# ML estimates (not first-principles results)

Q: What does ML-r²SCAN give for CuIrNiSr₃Tl₂ [R3m]?
A: The K0 is 46 GPa.

Q: What does ML-r²SCAN give for Sb₂Se₉SrV₄ [R3m]?
A: The K0 is 43 GPa.